# Neural-network predictions for possibly hypothetical materials

MoTi₃N₄ [Pm3̄m, no. 221] was studied in ML-DFT (r2SCAN), where its intrinsic resistivity at 300 K equals 32 uOhm cm.
Within ML-DFT (r2SCAN), Sr17Ca17O36 [P-6m2] is found to have a m_h* of 2.8 m_0.
Within ML-DFT (r2SCAN), Y₂GeWO₈(101) [I4̄, no. 82] is found to have an E_vac − E_VBM of 6.1 eV.
Rb4SrBa3F12 [Im-3m] was studied in ML-hybrid DFT (HSE06), where its predicted band-gap energy equals 7.4 eV.
Within ML-r²SCAN+rVV10, NiSi₂(111)/Ta(111) (remark: this method failed a lab check) is found to have an ideal work of separation of 4.1 J m⁻².
Within ML-DFT (r2SCAN), YNaP₂Te₆ [P1̄, no. 2] is found to have a m_e* of 0.7 m_0.
In₆BeAs₄Se₄ [P4̄2m, no. 111] was studied in ML-r²SCAN+rVV10, where its m_h* equals 0.5 m_0.
Pb₃Te₅ [P3̄m1, no. 164] was studied in ML-DFT (r2SCAN), where its compression modulus equals 27 GPa.
Within ML-DFT (r2SCAN), lanthanum vanadate [Pnma, no. 62] is found to have a heat of formation of -3.3 eV/atom.
La5CuTi3O15 [P3c1] was studied in ML-r²SCAN+U and HSE06, where its electronic contribution to the dielectric constant equals 5.5.
Ba migration by the interstitial mechanism in BaGa2O4 [P6322] (charge: 2, path: the easiest) was studied in ML-r²SCAN on a learned potential's paths, where its migration energy ΔE_m equals 0.7 eV.
Within ML-r²SCAN+rVV10, SmLa₃Te₂(010) [C2/c, no. 15] is found to have a work function Φ of 2.9 eV.